# Machine-learning estimates for real and hypothetical materials

We ran ML-r²SCAN on Pd6CuAl2 (Fmmm) and found that its Im ε_inter at ħω = 0.5 eV is 36.5.
We ran ML-r²SCAN on La3Al6GeRh9 (P6_3/mmc, No. 194) and found that its Im ε_inter at ħω = 0.5 eV is 65.
When LaRu3Ga2 (P6/mmm) is calculated with ML-r²SCAN, the Im ε_inter at ħω = 0.5 eV is 76.
We ran ML-r²SCAN on RhHfAs (P-6) and found that its Im ε_inter at ħω = 0.5 eV is 26.3.